Machine-learning estimates, not calculations

| crystal | functional | remark | work of separation [J m⁻²] |
|---|---|---|---|
| P6/mmm LaZn5(10-10) on I4/mmm La2O2Te(102) | ML-predicted r2SCAN+rVV10 | this method failed a lab check: work of separation | 1.32 |
| CsCl-type VTc (110)/cubic BaNbO₃ (110) stack | ML-predicted r2SCAN+rVV10 | - | 2.33 |
| tetragonal Nb₅Se₄ (100)/cubic SrF₂ (110) stack | ML-predicted r2SCAN+rVV10 | this method failed a lab check: work of separation | 0.31 |
| cubic Sr₃SnO (110)/3C-Ag (111) stack | ML-predicted r2SCAN+rVV10 | - | 1.04 |
| orthorhombic SrZrO₃ (010)/tetragonal AgAlS₂ (101) stack | ML-predicted r2SCAN+rVV10 | - | 1.2 |
| P63/mmc Os(0001) on P-62m SrAs(10-10) | ML-predicted r2SCAN+rVV10 | this method failed a lab check: work of separation | 2.41 |
| I-42d CuInTe2(001) on I-43m Ca4Al6O13(100) | ML-predicted r2SCAN+rVV10 | - | 0.81 |
| cubic Ba₃SnO (110)/TiAl3-type NbGa₃ (112) stack | ML-predicted r2SCAN+rVV10 | - | 1.09 |
| cubic ScPt₃ (111)/face-centered cubic Pb (110) stack | ML-predicted r2SCAN+rVV10 | - | 2.28 |
| hexagonal Tb (0001)/rhombohedral MoB₂ (101̄4) stack | ML-predicted r2SCAN+rVV10 | - | 3.86 |
| t-ZrO₂ (100)/cubic antiperovskite K₃OI (100) stack | ML-predicted r2SCAN+rVV10 | - | 1.55 |
| Pnma PtSi(101) on Pnma SrCaGe(001) | ML-predicted r2SCAN+rVV10 | this method failed a lab check: work of separation | 1.99 |
| Pm-3m TiRe(100) on P42/mnm MgF2(101) | ML-predicted r2SCAN+rVV10 | this method failed a lab check: work of separation | 0.74 |
| P-6m2 WC(10-10) on P63/mmc ScTe(10-11) | ML-predicted r2SCAN+rVV10 | - | 2.57 |
| tetragonal CuAu (101)/rhombohedral RbHoSe₂ (0001) stack | ML-predicted r2SCAN+rVV10 | this method failed a lab check: work of separation | 0.34 |
| Cmcm ZrSi2(010) on P4/mmm TiAlN2(001) [rock salt (100)] | ML-predicted r2SCAN+rVV10 | - | 2.67 |
| cubic SnTe (110)/monoclinic Al₂O₃ (100) stack | ML-predicted r2SCAN+rVV10 | - | 0.33 |
| film of Cu (111) on B-terminated TiB₂ (0001) (aluminium diboride structure) | ML-predicted r2SCAN+rVV10 | this method has passed no lab check, and failed one on pairs that react | 4.1 |
| cubic MgAu (100)/tetragonal Mo₂N (001) stack | ML-predicted r2SCAN+rVV10 | - | 2.41 |
| I4/mcm Cr5B3(001) on Fm-3m RbF(100) | ML-predicted r2SCAN+rVV10 | this method failed a lab check: work of separation | 0.43 |
| orthorhombic PdGe (111)/rhombohedral KLaO₂ (0001) stack | ML-predicted r2SCAN+rVV10 | this method failed a lab check: work of separation | 0.53 |
| trigonal TiTe₂ (0001)/monoclinic AlNbO₄ (201̄) stack | ML-predicted r2SCAN+rVV10 | this method failed a lab check: work of separation | 0.22 |
| face-centered cubic Al (100)/hexagonal Nb₄AlC₃ (0001) stack | ML-predicted r2SCAN+rVV10 | - | 4.06 |
| hexagonal Ta₄AlC₃ (0001)/orthorhombic YAlO₃ (110) stack | ML-predicted r2SCAN+rVV10 | this method failed a lab check: work of separation | 1.97 |
| hexagonal Ru (101̄1)/orthorhombic GaO₂H (100) stack | ML-predicted r2SCAN+rVV10 | this method failed a lab check: work of separation | 0.98 |
| D0a Cu₃Al (100)/hexagonal Co (101̄1) stack | ML-predicted r2SCAN+rVV10 | - | 4.07 |
| orthorhombic Cr₃C₂ (100)/full-Heusler Co₂FeAl (110) stack | ML-predicted r2SCAN+rVV10 | - | 4.44 |
| P63/mmc AuSn(0001) on Fm-3m CaF2(110) | ML-predicted r2SCAN+rVV10 | this method failed a lab check: work of separation | 0.32 |
| Pmmn Ag3Sn(001) on P63/mmc Ti2AlN(10-10) | ML-predicted r2SCAN+rVV10 | - | 1.97 |
| TaN (101̄0) (P6̄2m)/trigonal Sc₂C (101̄0) stack | ML-predicted r2SCAN+rVV10 | - | 3.34 |
| TiSi₂ (010) (Cmcm)/tetragonal Sr₂TiO₄ (001) stack | ML-predicted r2SCAN+rVV10 | this method failed a lab check: work of separation | 1.28 |
| trigonal Ta₂C (011̄1)/tetragonal Ti₅Te₄ (110) stack | ML-predicted r2SCAN+rVV10 | - | 1.73 |